Surrogate-model predictions

surrogate HSE06 run on SiC (P63mc), Cr migration by the vacancy mechanism, 4H, on Si's site, paired with a vacancy of Si, charge -1 finished: migration barrier = 4.29 eV